crystal  method  remark  work of separation (WoS) [J/m²]
Ba(110)/LaInO3(100) (orthorhombic perovskite structure)  ML-r2SCAN+rVV10  this method failed a lab check  1.82
W(110)/LiYF4(112) (scheelite structure)  ML-r2SCAN+rVV10  this method failed a lab check  0.69
Al3Sc(111) on TiAl-ended Ti3AlC(001) (antiperovskite structure)  ML-r2SCAN+rVV10  this method failed a lab check  2.47
Fe(110)/LaScO3(001) (orthorhombic perovskite structure)  ML-r2SCAN+rVV10  this method failed a lab check  1.84
Zr(0001)/MgF2(100) (rutile structure)  ML-r2SCAN+rVV10  this method failed a lab check  0.91
CuPd(110)/PtCoO2(01−12) (delafossite structure)  ML-r2SCAN+rVV10  this method failed a lab check  2.31
Al(001)/ZnO(11−20) (wurtzite structure)  ML-r2SCAN+rVV10  this method failed a lab check  1.70
TiAl(101)/Pt2Si(101) (ThH2 structure)  ML-r2SCAN+rVV10  this method failed a lab check  3.51
Cd(0001)/Zr-terminated ZrB2(0001) (aluminium diboride structure)  ML-r2SCAN+rVV10  this method failed a lab check  2.82
CuZn(110)/GaN(11−20) (wurtzite structure)  ML-r2SCAN+rVV10  this method failed a lab check  1.62
Fe(110)/Sr-terminated SrVO3(001) (cubic perovskite structure)  ML-r2SCAN+rVV10  this method failed a lab check  1.31
Ir(001)/Ti-terminated Ti5Si3(10−11) (Mn5Si3 structure)  ML-r2SCAN+rVV10  this method failed a lab check  5.68
Al(111)/CaO(110) (rock salt structure)  ML-r2SCAN+rVV10  this method failed a lab check  1.63
Ni(111)/HfN(110) (rock salt structure)  ML-r2SCAN+rVV10  this method failed a lab check  3.91
K(110)/HfO2(001) (tetragonal zirconia structure)  ML-r2SCAN+rVV10  this method failed a lab check  0.55
Sn(100)/ZrO2(001) (baddeleyite structure)  ML-r2SCAN+rVV10  this method failed a lab check  0.62
Ba(110)/Pt-terminated PtCoO2(0001) (delafossite structure)  ML-r2SCAN+rVV10  this method failed a lab check  3.57
La(111)/ZrSiO4(100) (zircon structure)  ML-r2SCAN+rVV10  this method failed a lab check  1.39
Rh(111)/Mo2C(101) (ζ-Fe2N structure)  ML-r2SCAN+rVV10  this method failed a lab check  4.47
TiAl(101)/In2O3(01−12) (corundum structure)  ML-r2SCAN+rVV10  this method failed a lab check  3.13
CoAl(110)/PtCoO2(01−12) (delafossite structure)  ML-r2SCAN+rVV10  this method failed a lab check  2.78
Cu3Au(111)/Sc2Si2O7(111) (thortveitite structure)  ML-r2SCAN+rVV10  this method failed a lab check  0.72
Ir(111)/MoN-terminated MoN(11−20) (δ-MoN structure)  ML-r2SCAN+rVV10  this method failed a lab check  4.17
Fe(110)/MoSi2(101) (molybdenum disilicide structure)  ML-r2SCAN+rVV10  this method failed a lab check  4.28